Approximate values from a learned model:

ML-HSE06+D3 predicts that In7Se10 (indium selenide) [R32] has an estimated band gap of 2.09 eV.